* Zn20Sn2Zr (Fd-3m, #227): ML-r2SCAN meta-GGA estimated band gap 0.00 eV
* CaAgBi2 (P4/nmm): ML-r2SCAN+rVV10 bulk modulus 47.8 GPa
* PbRb2I4 (I4/mmm, #139): ML-r2SCAN+rVV10 energy of formation -1.28 eV/atom
* amorphous Si27Sb6Te60Se7: ML-r2SCAN+rVV10 (remark: a learned potential made the glass) Young's modulus 16.2 GPa
* Si2N2O(110) with a CuZn(110) overlayer: ML-r2SCAN+rVV10 with HSE06 band edges electron barrier 4.17 eV
* AlCrO4 (Cmmm): ML-r2SCAN+U estimated band gap 0.00 eV
* C6H7N3 (11-1) (P2_1/c, #14), from the bulk band edges: ML-HSE06 hybrid DFT ionization energy 6.14 eV
* ScLa2CaTe4 (P2/m, #10): ML-r2SCAN+rVV10 energy of formation -1.70 eV/atom
* Si0.84375Ge0.15625/ZnS0.625Te0.375 on Ge(110): ML-HSE06 with spin–orbit coupling (remark: this method failed a lab check) hole barrier from the first layer into the second 0.60 eV
* P4/nmm NaMgAs(101) on Pmc21 InGaN2(110) [wurtzite (10-10)]: ML-r2SCAN+rVV10 with HSE06 band edges valence offset (film less substrate) 0.83 eV
* La3Ru6Al2 (Im-3m), (211) surface: ML-r2SCAN meta-GGA work function 3.12 eV
* TaK5O5 (010) (C2/m, #12), from the bulk band edges: ML-HSE06 hybrid DFT ionization energy 3.29 eV
* AuHf on amorphous Al2O3 with 4.5 O/nm² between them: ML-r2SCAN meta-GGA (remark: a learned potential made the glass) unrelaxed work of separation 3.35 J/m²
* Ga(010) on MoN(0001) (δ-MoN structure): ML-r2SCAN+rVV10 (remark: this method failed a lab check) work of separation 2.39 J/m²
* β-Al0.5In0.25Ga1.25O3/β-AlIn0.5Ga0.5O3 interface, strained to β-Al0.75Ga1.25O3 (001): an ML model of a dielectric-dependent hybrid with spin–orbit coupling (remark: this method failed a lab check) hole barrier from the first layer into the second -0.01 eV
* DyNi4As3 (P4/mmm): ML-r2SCAN meta-GGA energy of formation -0.58 eV/atom
* Cr4Sn4TeSe7 (C2221): ML-r2SCAN meta-GGA bulk modulus 54 GPa
* RhSn2 on Ga2AsSb(001): ML-r2SCAN meta-GGA interface energy 0.72 J/m²
* Im-3m W(110)/P6_3mc BeO(10-10) interface: ML-r2SCAN+rVV10 with HSE06 band edges (remark: this method failed a lab check) electron barrier 5.01 eV
* SnLaAsGa (0001) (R3m, #160): ML-r2SCAN+rVV10 surface energy 0.74 J/m2
* a-P-B-Mo (6 at.% B and 4 at.% Mo, balance P): ML-r2SCAN meta-GGA (remark: a learned potential made the glass; the modulus is about 15% above a fully relaxed glass's) Young's modulus 56 GPa
* a-Se-Al-In (19 at.% Al and 16 at.% In, balance Se): ML-r2SCAN meta-GGA (remark: a learned potential made the glass) static dielectric constant 12.4
* Ga6RuSr (P4/mmm, #123): ML-r2SCAN meta-GGA shear modulus 32.9 GPa
* Ge2As2Se5 (P-3m1, #164), interstitial phosphorus: an ML model of the study of a defect (r2SCAN+rVV10, against HSE06's band edges) (remark: further charges may be stable) defect's formation energy in mid-gap, under the growth that favours it 0.96 eV